compound	space group	functional	electron density-of-states effective mass [m_0]
Br1 K1 O3 U1	P21/m	ML-r2SCAN meta-GGA	23.9
Br6 Ca1 P1 Rb1	P312	ML-r2SCAN+rVV10	4.8
Ge13 H15 N1 O4 Pt1	P21	ML-r2SCAN+rVV10	2.65
AgCeO2Cl	Cmc21	ML-r2SCAN+U	37
Ga2AlO4	C2/m	ML-r2SCAN meta-GGA	0.64
H12 K1 N12 O12 Yb1	C2221	ML-r2SCAN+rVV10	25.3
Al1 Ga2 Sb3	I-4m2	ML-r2SCAN+rVV10	0.093
B2 Ba1 H4 P3 Y1	Pm	ML-r2SCAN meta-GGA	1.07
Cl6 In1 Mn1 Tl1	P312	ML-r2SCAN+rVV10	0.89
Ge6H8AuAsO3	P21/c	ML-r2SCAN+rVV10	1.64
Cs3Na3Sn2PbS6	C2/m	ML-r2SCAN+rVV10	0.95
CsKZn2As2	P4mm	ML-r2SCAN+rVV10	0.33
Na3 Sc1 Se3	P21/c	ML-r2SCAN+rVV10	6.7
Al1 F3	R-3c	ML-r2SCAN meta-GGA	0.59
Br6 Li3 Lu1	C2	ML-r2SCAN+rVV10	2.7
Ca1 Mn1 O10 Sn4	P-31m	ML-r2SCAN+U	0.33
Al2 Mg1 Mn1 O6	R3	ML-r2SCAN+U	11.1
Cu1 F28 K4 Zn7	P21/c	ML-r2SCAN+U	7.1
Li1 O6 Ti2 V1	P21/c	ML-r2SCAN+U	7.1
Al8 Ca1 F40 Fe7	P-6m2	ML-r2SCAN+rVV10	17.6
C2H6Br3YSe	Pnma	ML-r2SCAN+rVV10	7.1
BaNb2V2O11	Cm	ML-r2SCAN meta-GGA	1.95
C8H8Cl2CuNO2	P-1	ML-r2SCAN+rVV10	11.2
ScAs3O9	Cc	ML-r2SCAN meta-GGA	0.59